# Learned estimates of DFT results

ML-DFT-r2SCAN gives Ga2Ni3Au [P63/mmc] a C12 of 144 GPa.

ML-r²SCAN+rVV10 gives Cd4GeS6 [Cc] a C12 of 31 GPa.

ML-DFT-r2SCAN predicts that TlCO₂N₆ [C2] has a C12 of 17 GPa.

ML-DFT-r2SCAN gives Ga₄Rh₂Hf₃ [C2/m] a C12 of 127 GPa.

ML-DFT-r2SCAN gives SrTcH9 [P63/mmc] a C12 of 27 GPa.

ML-DFT-r2SCAN predicts that Hf9Mo4P [P63/mmc] has a C12 of 114 GPa.

ML-DFT-r2SCAN predicts that V2Co3Ni2 [R-3m] has a C12 of 150 GPa.

ML-DFT-r2SCAN gives Al₃Rh₄ScLa₂ [P-4m2] a C12 of 91 GPa.